Surrogate-model predictions for known or invented materials.

formula, symmetry, system, theory, remark, (0/-) CTL above the VBM [eV]
GeS2, I-42d, F on S's site, ML-DD-RSH-CAM, further charges may be stable, 2.48
cubic InGa3P4, #215, Ni substitutional on Ga, ML-r2SCAN with HSE06 band edges, further charges may be stable, 0.52
tetragonal PTO, #87, vanadium substitutional on Ti, ML-HSE06, further charges may be stable, 2.64
Hf2In6Se4S11, R3m, N on S's site, ML-r2SCAN+rVV10 with HSE06 band edges, further charges may be stable, 0.34
orthorhombic BeSnAsP, #24, Si substitutional on P, ML-HSE06, further charges may be stable, 0.17
orthorhombic Er2HfSe5, #62, N substitutional on Se, ML-r2SCAN with HSE06 band edges, further charges may be stable; 4f levels left out, 0.07
monoclinic MnAl6Te17, #8, N substitutional on Te, ML-r2SCAN+rVV10 with HSE06 band edges, further charges may be stable, 0.09
monoclinic Cs3Y(PO4)2, #4, Zr substitutional on Y, ML-HSE06, further charges may be stable, 6.23
monoclinic hafnium titanate, #13, Nb substitutional on Hf, ML-r2SCAN with HSE06 band edges, further charges may be stable, 3.98
rhombohedral KTlO2, #166, Pb substitutional on Tl, ML-r2SCAN with HSE06 band edges, further charges may be stable, 2.11
orthorhombic stannic oxide, #60, As substitutional on O, ML-DD-RSH-CAM, further charges may be stable, 4.12
orthorhombic SnGe3O8, #71, Sb substitutional on O, ML-r2SCAN with HSE06 band edges, further charges may be stable, 2.97